Surrogate-model predictions

Q: What does estimated HSE06 give for a complex of hafnium at a gallium site and substitutional lithium on the gallium sublattice in alpha-GaN?
A: The association energy for Hf_Ga(+1) + Li_Ga(0) → Hf_Ga–Li_Ga(+1) is 0.29 eV.

Q: What does estimated HSE06 give for the first-neighbour pair formed by one Cd atom in place of a host Sn atom and a single Be atom replacing Sn in romarchite (SnO)?
A: The neutral complex dissociation energy is 0.31 eV.

Q: What does estimated HSE06 give for lithium at a gallium site beside lithium in place of one gallium atom in zinc-blende GaAs [F-43m]?
A: The binding energy (positive if they attract) (Fermi level at mid-gap) is -0.6 eV.

Task: estimate the estimated HSE06 result for the Ag_Hf-Te_O pair in HfZrO4 [Pc] (an ordered alloy).
Answer: binding energy of the pair in charge state -1 2.42 eV

Task: estimate the surrogate HSE06 result for a complex of interstitial Cu and an extra, interstitial H atom in monoclinic HfO2.
Answer: complex binding energy with E_F at mid-gap 0.02 eV

Q: What does surrogate HSE06 give for Y occupying one Ca site as a nearest neighbour of substitutional Be on the Ca site in CaF2 [Fm-3m]?
A: The charge-neutral pair binding energy is 0.96 eV.

Task: estimate the ML-predicted HSE06 result for a F atom occupying an O site next to Ti in place of one In atom in crystalline InGaZnO4, with Ga and Zn ordered in rows.
Answer: neutral-state association energy -0.26 eV

Q: What does ML-estimated HSE06 give for a nearest-neighbor pair of Ge in place of one C atom and Cl substituting for C in diamond?
A: The binding energy with pair and constituents neutral is 0.55 eV.

Task: estimate the ML-predicted HSE06 result for a nearest-neighbor pair of a Cl_i interstitial and B in place of one Be atom in bromellite (BeO).
Answer: binding energy (positive if they attract) (between neutral defects) 4.31 eV

Task: estimate the ML-predicted HSE06 result for a substitutional vanadium impurity at the Ge site next to the H interstitial in zinc blende SiGe [F4̄3m] (alloy in an ordered configuration).
Answer: binding energy (positive if they attract) (Fermi level at mid-gap) 0.99 eV

Task: estimate the estimated HSE06 result for the Al_Mo-S_i pair in 2H-MoS2 [P63/mmc].
Answer: binding energy of the -1 complex 2.04 eV

Q: What does ML-HSE06 give for a complex of Fe substituting for La and a vacant O site at nearest-neighbour separation in hexagonal La2O3?
A: The stabilization energy of the pair in Fe_La(-1) + v_O(0) → Fe_La–v_O(-1) is 0.52 eV.

Task: estimate the ML-HSE06 result for In substituting for Zn paired with a single C interstitial at nearest-neighbour distance in zinc-blende ZnSe [F-43m].
Answer: binding energy for In_Zn(+1) + C_i(-1) → In_Zn–C_i(0) 0.68 eV

Task: estimate the ML-HSE06 result for substitutional N on the O site as a nearest neighbour of an extra C atom between lattice sites in anatase TiO2.
Answer: complex binding energy, N_O(-1) + C_i(+2) → N_O–C_i(+1) 1.29 eV

Task: estimate the estimated HSE06 result for the As_Si-Sn_Si pair in 4H-SiC [P63mc].
Answer: binding energy when E_F lies at mid-gap -0.03 eV

Task: estimate the ML-HSE06 result for a Mn_i interstitial beside interstitial Mn in diamond cubic Si.
Answer: binding energy of the complex formed via Mn_i(0) + Mn_i(0) → Mn_i–Mn_i(0) 1.13 eV

Task: estimate the ML-predicted HSE06 result for Br substituting for Se immediately neighbouring Be substituting for W in 2H-WSe2.
Answer: complex binding energy, Be_W(-1) + Br_Se(+1) → Be_W–Br_Se(0) 0.98 eV

Q: What does ML-predicted HSE06 give for a complex of As at a Hf site and substitutional P on the Si sublattice in hafnon, HfSiO4?
A: The energy released by the reaction As_Hf(-3) + P_Si(-3) → As_Hf–P_Si(-6) is -0.77 eV.

Task: estimate the ML-estimated HSE06 result for a nearest-neighbor pair of an extra, interstitial beryllium atom and indium in place of one zinc atom in zinc-blende ZnTe.
Answer: pair binding energy (In_Zn(+1) + Be_i(+2) → In_Zn–Be_i(+3)) -0.7 eV

Q: What does surrogate HSE06 give for the Sc_In-Sn_In complex in In0.5Ga0.5As, with In and Ga in alternate (001) planes (the real alloy is mostly random)?
A: The binding energy (positive if they attract) (Fermi level at the conduction band's bottom) is -0.03 eV.

Task: estimate the ML-HSE06 result for C on Ga's site next to Zr on Ga's site in zinc-blende GaP.
Answer: binding energy (positive if they attract) (C_Ga(-1) + Zr_Ga(+1) → C_Ga–Zr_Ga(0)) 1.04 eV

Q: What does ML-estimated HSE06 give for Fe on the Ge site paired with a vacant Ge site in diamond-cubic Ge [Fd-3m]?
A: The energy released by the reaction Fe_Ge(0) + v_Ge(0) → Fe_Ge–v_Ge(0) is 1.02 eV.

Task: estimate the ML-HSE06 result for the Fe_Al-Sn_Al pair in rhombohedral LaAlO3.
Answer: pair binding energy for a Fermi level at the valence band's top -0.22 eV

Q: What does ML-predicted HSE06 give for an extra Li atom between lattice sites as a nearest neighbour of one N atom in place of a host O atom in bixbyite Y2O3?
A: The binding energy (positive if they attract) (Fermi level at mid-gap) is 0.58 eV.